Calculated results with some random noise added

## monoclinic zirconia, interstitial vanadium diffusion, doubly positive, unpaired electrons: 3
approximate r2SCAN results
migration energy along [1 0 1]: 2.63 eV

## rhombohedral LaAlO3, Ar interstitial carrying total charge 0
approximate HSE06 results
migration barrier (in all three dimensions): 0.83 eV

## TiSi2, Ru on Ti moving with a neighbouring V_Ti, C54
approximate r2SCAN results
migration enthalpy (along [0 1 1]): 4.55 eV

## C (Fd-3m), +1 state of interstitial Sb, diamond-cubic, unpaired electrons: 2
approximate HSE06 results
remark: The final single points moved r2SCAN's barrier by +0.16 eV, so it depends on the k-points, or on which electronic state a run finds; If the spin changes on the way, to 0 unpaired electrons, the barrier in r2SCAN could be as low as 5.20 eV; If the spin changes on the way, to 0 unpaired electrons, the barrier in HSE06 could be as low as 5.27 eV
hopping barrier for long-range diffusion (in all three dimensions): 6.48 eV

## Ni, Zr on Ni moving with a neighbouring V_Ni, fcc
approximate r2SCAN results
rate-limiting migration barrier (in all three dimensions): 1.7 eV

## Al2O3 (C2/m), C_O + V_O complex in the 0 charge state, θ-phase
approximate r2SCAN results
remark: r2SCAN's barrier changed by +0.39 eV from the smaller supercell to the larger, so it may not be converged in the cell's size
diffusion barrier (along [0 1 0]): 3.68 eV

## wurtzite BeO, interstitial Ru carrying total charge +2
approximate HSE06 results
kinetic barrier to long-range diffusion (in all three dimensions): 3.23 eV

## Ga2O3, vacancy-mediated Sn_Ga (V_Ga partner), q = -2, β-phase
approximate r2SCAN results
remark: r2SCAN's barrier changed by -0.33 eV from the smaller supercell to the larger, so it may not be converged in the cell's size
kinetic barrier to long-range diffusion (along [0 1 0]): 2.97 eV